These calculated values have been blurred a little, so none is exact

Within approximate HSE06, As migration by the interstitial mechanism in BN (F-43m) (zinc-blende, charge +5) (remark: In r2SCAN a form with the displaced host atom further from the guest, or the host further rearranged, lies up to 1.0 eV below the lowest compact form) is found to have a migration energy (E<sub>m</sub>) for three-dimensional transport of 7.03 eV.
Within approximate HSE06, diffusion of interstitial Au in titanium(IV) oxide (No. 141) (anatase, 3+ charge state) is found to have a migration energy (E<sub>m</sub>) for three-dimensional transport of 1.66 eV.
Vacancy-assisted diffusion of substitutional Cl on O sites in aluminum(III) oxide (No. 167) (corundum, 3+ charge state) was studied in approximate r2SCAN, where its migration energy (E<sub>m</sub>) for three-dimensional transport equals 2.18 eV.
Diffusion of interstitial La in moly disulfide (No. 194) (bulk 2H, 3+ charge state) was studied in approximate HSE06 (remark: r2SCAN's barrier changed by -0.38 eV from the smaller supercell to the larger, so it may not be converged in the cell's size), where its migration energy in the (0 0 1) plane equals 1.67 eV.
Diffusion of interstitial Mn in carborundum (No. 216) (3C, 1+ charge state) was studied in approximate r2SCAN (remark: At the highest saddle the closed shell isn't the lowest electronic state; If the spin changes on the way, to 4 unpaired electrons, the barrier in r2SCAN could be as low as 2.45 eV; If the spin changes on the way, to 4 unpaired electrons, the barrier in HSE06 could be as low as 2.24 eV; If the spin changes on the way, to 2 unpaired electrons, the barrier in r2SCAN in the smaller cell could be as low as 3.25 eV), where its migration energy (E<sub>m</sub>) for three-dimensional transport equals 4.14 eV.
Cu migration by the interstitial mechanism in In2O3 (Ia-3) (bixbyite, charge +1) was studied in approximate r2SCAN, where its migration energy (E<sub>m</sub>) for three-dimensional transport equals 0.67 eV.
Within approximate r2SCAN, Zr migration by the interstitial mechanism in GeO2 (P3121) (α-quartz, charge +2) (remark: At the highest saddle the closed shell isn't the lowest electronic state) is found to have a [0 0 1] migration barrier of 2.38 eV.
Within approximate r2SCAN, diffusion of interstitial Cr in indium monophosphide (No. 216) (zinc-blende, 1+ charge state, unpaired electrons: 5) is found to have a migration energy (E<sub>m</sub>) for three-dimensional transport of 0.79 eV.
Within approximate r2SCAN, diffusion of interstitial Cr in yttrium(III) fluoride (No. 62) (orthorhombic, 3+ charge state, unpaired electrons: 3) (remark: The lowest form's or the saddle's largest moves, in the smaller cell and then in HSE06, add up to over 0.8 Å, so HSE06's value is less sure) is found to have a [0 1 0] migration barrier of 2.69 eV.
Diffusion of interstitial Mn in ordered Hf<sub>0.5</sub>Zr<sub>0.5</sub>O<sub>2</sub> (No. 7) (ordered ferroelectric, 3+ charge state, unpaired electrons: 4) was studied in approximate r2SCAN, where its [1 0 0] migration barrier equals 2.29 eV.
Mn migration by the interstitial mechanism in InGaAs2 (P-4m2) (ordered zinc-blende, charge +2, unpaired electrons: 5) was studied in approximate r2SCAN, where its migration energy in the (0 0 1) plane equals 1 eV.
Within approximate r2SCAN, Ca migration by the interstitial mechanism in AlN (P63mc) (wurtzite, charge +2) is found to have a migration energy in the (0 0 1) plane of 0.93 eV.
Within approximate HSE06, diffusion of interstitial Mn in boron monoarsenide (No. 216) (zinc-blende, 1+ charge state, unpaired electrons: 4) is found to have a migration energy (E<sub>m</sub>) for three-dimensional transport of 1.01 eV.
Within approximate r2SCAN, diffusion of interstitial O in titanium(IV) carbide (No. 225) (rock-salt) is found to have a migration energy (E<sub>m</sub>) for three-dimensional transport of 4.21 eV.
Pt migration by the interstitial mechanism in GaN (P63mc) (wurtzite, charge 0) was studied in approximate r2SCAN, where its migration energy in the (0 0 1) plane equals 0.99 eV.
Diffusion of interstitial vanadium in scandium sesquioxide (No. 206) (bixbyite, 2+ charge state, unpaired electrons: 3) was studied in approximate r2SCAN, where its migration energy (E<sub>m</sub>) for three-dimensional transport equals 2.24 eV.